1. Hf₆Mg₁₈In₉N₅ in P4/mnc: ML-r2SCAN ρλ 41.2 ×10⁻¹⁶ Ω m²
2. Nb₂Co₂Pt in P4/mbm: ML-r2SCAN energy of the lowest-lying plasmon 13.9 eV
3. OAu₂Mo₂Te₅ in R3̄m: ML-r²SCAN+rVV10 magnetization 0.009 T
4. K₈Zn₇CdH₈Se₈ in R3̄m: ML-r²SCAN with spin–orbit coupling VB spin splitting 0.00 meV
5. AlSc(AsO4)2 in I-4m2: ML-r²SCAN+U and HSE06 highest longitudinal piezoelectric charge constant d 1.6 pC/N
6. C30H8F10N4 in P-1: ML-r²SCAN+rVV10 predicted minimum direct band gap 1.23 eV
7. RhNbO4 in Cmcm: ML-r2SCAN total IR intensity 6289 km/mol
8. Bi₂Zn(SeO₄)₂(TeO₃)₂ in P1̄, absolute temperature 300 K: ML-r2SCAN heat-capacity-weighted anharmonic phonon linewidth as a percentage of frequency 4.46
9. Mg₃WN₄ in I4̄2m: ML-HSE06 predicted minimum direct band gap 4.57 eV
10. Li₂Y₂FeS₅ in Cm: ML-r2SCAN largest longitudinal piezoelectric stress constant 0.58 C/m2
11. Sc₂Pd₃Pt₂ in C2/m: ML-r2SCAN Poisson coefficient 0.348
12. SbAs2O8 in Cm: ML-r²SCAN+U and HSE06 total IR intensity 7286 km/mol
13. LuYO₃ in P3m1: ML-r2SCAN ab-plane effective electron mass 0.55 m_e
14. La₂PtAl (112̄4) surface in P6₃/mmc: ML-r2SCAN direction-averaged surface stress (tensile positive) 0.71 N/m
15. Mg₁₅Fe₉Co₁₈Pd₂ in Immm: ML-r2SCAN total magnetic moment per atom 1.171 μ_B/atom
16. SrMn₂HgF₁₂ in R3̄: ML-r²SCAN+U shifted to the HSE06 gap photon energy at which the direct absorption coefficient reaches 10 μm⁻¹ 5.37 eV